Estimates, from a fitted model

For each compound: ML-estimated energy gap [eV]; ML-estimated bulk modulus K [gigapascals]; ML-estimated enthalpy of formation from the elements [eV/atom]; ML-estimated atomic volume [Å³]; ML-estimated Debye θ [K]
Cu1.81Ni0.19O is 2.41, 119, -0.65, 12.50, 203
AgVBaS4 is 1.41, 31.2, -1.19, 24.2, 208
Hg2NCl is 2.21, 43.7, -0.09, 22.0, 136
Ca2Fe0.99Cu0.01ClO3 is 2.15, 89, -2.66, 14.36, 406
HoMn0.9Co0.1O3 is 1.40, 176, -3.01, 11.54, 442
Cu12Ge17B8O58 is 3.49, 91, -1.82, 11.15, 467
Ba3YGa2.7Cr0.3O9 is 3.75, 102, -2.89, 15.74, 376
SnH5CI1.1Br1.9N2 is 2.05, 10.3, -0.36, 18.77, 153